Surrogate-model predictions

ML-predicted HSE06 predicts that the H_i defect immediately neighbouring In occupying one Al site in w-AlN has a binding energy (positive if they attract) (In_Al(0) + H_i(+1) → In_Al–H_i(+1)) of 0.16 eV.
ML-estimated HSE06 gives the Fe_Sn substitutional defect with the Y-on-Sn substitution as its nearest neighbour in litharge-type SnO a binding energy for all-neutral constituents of 0.2 eV.
surrogate HSE06 predicts that a single H interstitial and interstitial F on neighbouring sites in bulk 2H-WS2 has a charge-neutral pair binding energy of 2.1 eV.
surrogate HSE06 predicts that Mo on In's site next to Ti on In's site in bixbyite In2O3 has a E_B (neutral) of -0.29 eV.
estimated HSE06 gives S at an O site beside Al at an Y site in bixbyite Y2O3 a binding energy (positive if they attract) (Al_Y(+1) + S_O(+4) → Al_Y–S_O(+5)) of 1.51 eV.
ML-HSE06 predicts that a single Li interstitial directly beside Br substituting for As in cubic BAs has a binding energy (positive if they attract) (Br_As(0) + Li_i(+1) + 2 e⁻ → Br_As–Li_i(-1)) of 0.49 eV.
surrogate HSE06 gives the first-neighbour pair formed by one P atom in place of a host Hf atom and a single Si atom replacing Hf in ferroelectric orthorhombic HfO2 a binding energy for P_Hf(-1) + Si_Hf(0) → P_Hf–Si_Hf(-1) of 0.94 eV.
ML-estimated HSE06 predicts that a complex of Ge occupying one In site and the In vacancy at nearest-neighbour separation in zinc-blende InP has a complex binding energy with E_F at the valence band's top of 0.08 eV.